* orthorhombic CuInSSe in I2_12_12_1, (102) face: ML-BEEF-vdW, on RPBE's structures ΔE_ads of H* (DFT, BEEF-vdW) 0.2 eV
* monoclinic BaNiZn11 in C2/m, (11-3) face: ML-BEEF-vdW, on RPBE's structures ΔE_ads of H* (DFT, BEEF-vdW) -0.2 eV